Surrogate-model predictions (not first-principles results):

* lanthanum titanium oxide (La5Ti4O15) [P-3c1], (0001) facet: an ML model of the study of adsorption in HSE06+D4 (starting from r2SCAN's structures) HSE06+D4 adsorption energy of hydrogen 0.02 eV
* GaAs0.1875Sb0.8125/In0.125Ga0.875As on GaAs0.5Sb0.5(110): ML-HSE06 + spin-orbit coupling (remark: this method failed a lab check) conduction-band offset (second layer minus the first layer) -0.67 eV
* P2TeO7 [P-1]: ML-r2SCAN+rVV10 mean κ_lat at 300 K with no phonon–isotope scattering (r2SCAN phonon BTE) 2.32 W/mK
* bismuth lanthanum chromium oxide (BiLaCr2O6) [R3]: ML-r2SCAN+U E_f -2.51 eV/atom